Estimates for ideal, clean interfaces

titanium carbide (100) [Fm-3m]/copper cadmium tin sulfide (001) [I-42m] / ML-estimated r²SCAN+rVV10 (remark: this method failed a lab check: work of separation) / interface separation energy 0.9 J m⁻²
interface between gallium (010) and N-terminated ε-Fe2N-type ditantalum nitride (0001) / ML-estimated r²SCAN+rVV10 (remark: this method has passed no lab check, and failed one on pairs that react) / work of interfacial separation per unit area 1.6 J m⁻²
rhodium (100) [Fm-3m]/potassium selenide (111) [Fm-3m] / ML-estimated r²SCAN+rVV10 (remark: this method failed a lab check: work of separation) / interface separation energy 1 J m⁻²
hafnium disilicide (010) [Cmcm]/HoRh (110) [Pm-3m] / ML-estimated r²SCAN+rVV10 / interface separation energy 3.6 J m⁻²
copper (100) [Fm-3m]/InGaAs2 (100) [P-4m2] [zincblende (110)] / ML-estimated r²SCAN+rVV10 (remark: this method failed a lab check: work of separation) / interface separation energy 1.7 J m⁻²
Fm-3m Yb(111) on Fd-3m Ag2MoO4(111) / ML-estimated r²SCAN+rVV10 (remark: this method failed a lab check: work of separation) / interface separation energy 2.4 J m⁻²
hafnium pentatelluride (010) [Cmcm]/Cu2HgSiSe4 (010) [Pmn21] / ML-estimated r²SCAN+rVV10 (remark: this method failed a lab check: work of separation) / interface separation energy 0.3 J m⁻²
boron nitride (0001) [P63/mmc]/HgCdTe2 (112) [P-4m2] [zincblende (110)] / ML-estimated r²SCAN+rVV10 / interface separation energy 0.2 J m⁻²
Fm-3m Co(111) on Fm-3m TaC(100) / ML-estimated r²SCAN+rVV10 / interface separation energy 3.1 J m⁻²
Pm-3m Ni3Si(100) on I4/mmm ZrAl3(001) / ML-estimated r²SCAN+rVV10 / interface separation energy 5 J m⁻²
titanium hydride (112) [I4/mmm]/CaZnF4 (001) [I41/a] / ML-estimated r²SCAN+rVV10 (remark: this method failed a lab check: work of separation) / interface separation energy 1.1 J m⁻²
RbHoSe2 (10-11) [R-3m]/ScAlN2 (110) [Pmc21] [wurtzite (10-10)] / ML-estimated r²SCAN+rVV10 / interface separation energy 0.7 J m⁻²
LaRh2 (111) [Fd-3m]/ZrIr3 (100) [Pm-3m] / ML-estimated r²SCAN+rVV10 / interface separation energy 3.8 J m⁻²
Pnma PdGe(011) on P4/nmm ZrSiSe(001) / ML-estimated r²SCAN+rVV10 / interface separation energy 0.6 J m⁻²
MgPdF6 (0001) [R-3]/titanium trisulfide (001) [P21/m] / ML-estimated r²SCAN+rVV10 / interface separation energy 0.4 J m⁻²
interface between niobium (110) and rock salt-type niobium nitride (001) / ML-estimated r²SCAN+rVV10 (remark: this method has passed no lab check, and failed one on pairs that react) / work of interfacial separation per unit area 3.1 J m⁻²
Pm-3m ScAl3(111) on R-3m Th3N4(0001) / ML-estimated r²SCAN+rVV10 (remark: this method failed a lab check: work of separation) / interface separation energy 1.5 J m⁻²
ScRh3 (111) [Pm-3m]/HoMg (110) [Pm-3m] / ML-estimated r²SCAN+rVV10 / interface separation energy 3.4 J m⁻²
hafnium disilicide (021) [Cmcm]/palladium monosilicide (011) [Pnma] / ML-estimated r²SCAN+rVV10 / interface separation energy 2.1 J m⁻²
MnIr (110) [P4/mmm]/silver (110) [Fm-3m] / ML-estimated r²SCAN+rVV10 / interface separation energy 2.9 J m⁻²
LaPt2 (100) [Fd-3m]/CaGa2As2 (10-14) [R-3m] / ML-estimated r²SCAN+rVV10 (remark: this method failed a lab check: work of separation) / interface separation energy 1.6 J m⁻²
C2/m CuAl(001) on P4/mmm MnPt(001) / ML-estimated r²SCAN+rVV10 / interface separation energy 3.7 J m⁻²
Fm-3m Pt(100) on Pm-3m TmIn3(100) / ML-estimated r²SCAN+rVV10 / interface separation energy 4.4 J m⁻²
CoSn (10-10) [P6/mmm]/silver (110) [Fm-3m] / ML-estimated r²SCAN+rVV10 / interface separation energy 2.5 J m⁻²